# Output of a DFT surrogate for real and hypothetical materials (not first-principles results)

KIO2F2 (Pca21) / ML-DFT-r2SCAN / maximum energy harvesting figure of merit: 0.89 GPa
Ce2Nd2N3 (R-3m) / ML-r²SCAN+rVV10 (remark: 4f moments left out) / d ln μ/d ln V of the magnetic moment μ: 0.88
ZrMnO4 (Fm-3m) / ML-DFT-HSE06 / electronic polarisability: 9.6 Å³ per formula unit
CuVO4 (P2/c) / ML-DFT-HSE06 / estimated smallest valence-to-conduction band separation at the same k-point: 1.78 eV
HBr3O8 (P21/c) / ML-r²SCAN+rVV10 / crystal density: 3.64 g cm⁻³
S3Ir4Sn13 (Pm-3n) / ML-DFT-r2SCAN / λ_dip (reflectance): 567 nm
CuAlSiSe4 (I-4) / ML-r²SCAN shifted to the HSE06 gap / ideal solar cell efficiency for a 0.5 μm thick absorber with direct absorption only: 3.8 %
CsRbCa2HfNb2O10 (P21), at 300 K / ML-DFT-r2SCAN / phonon thermal conductivity κ_ph in grains of size 100 nm: 1.81 W/(m·K)
Sr3MgMnO6 (R-3c) / ML-r²SCAN+U / modulus of hydrostatic compression: 122 GPa
Cs2TaPd7 (Cmmm) / ML-DFT-r2SCAN / modulus of hydrostatic compression: 48 GPa
anti-anatase-type Mo2N(100) covered by Re(0001) / ML-r²SCAN+rVV10 (remark: this method failed a lab check) / adhesion work (no more than twice the surface energy of the metal): 4.39 J/m²
MgCd2SrTe4 (I-4), at 300 K / ML-r²SCAN+rVV10 / heat capacity at constant volume (C_v): 1.09 MJ/(m³ K)